According to ML-r2SCAN+rVV10, Ta4In2AgTe10 [Pmmn] has a vibrational free energy (200 K) of -14.2 meV/atom. According to ML-DFT-r2SCAN, Ba3P14 [P2_1/c] has a vibrational free energy (200 K) of 21.7 meV/atom. According to ML-DFT-r2SCAN, RbPrO2 [R-3c] has a vibrational free energy (200 K) of 18.8 meV/atom. At the ML-DFT-r2SCAN level, Sr2PdW3C20 [I4/mmm] shows a vibrational free energy (200 K) of 103.5 meV/atom. According to ML-DFT-r2SCAN, Nd2Cu2Cd [Cmmm] has a vibrational free energy (200 K) of -20.2 meV/atom. At the ML-r2SCAN+rVV10 level, ordered Mg0.25Zn0.75S [I-42m] shows a vibrational free energy (200 K) of 23.3 meV/atom. According to ML-r2SCAN+rVV10, NaYBr4 [Pbcn] has a vibrational free energy (200 K) of -17.8 meV/atom. According to ML-DFT-r2SCAN, Rb2Ge2S5 [C2/c] has a vibrational free energy (200 K) of 5.9 meV/atom. At the ML-DFT-r2SCAN level, Ba2Sn3O8 [P6_3mc] shows a vibrational free energy (200 K) of 44.8 meV/atom. At the ML-r2SCAN+U level, NiSO4 [Pmn2_1] shows a vibrational free energy (200 K) of 85.8 meV/atom. According to ML-r2SCAN+rVV10, MnBGaSe4 [I-4] has a vibrational free energy (200 K) of 17.8 meV/atom. At the ML-r2SCAN+U level, Te2MnRuO8 [Cmmm] shows a vibrational free energy (200 K) of 57.9 meV/atom.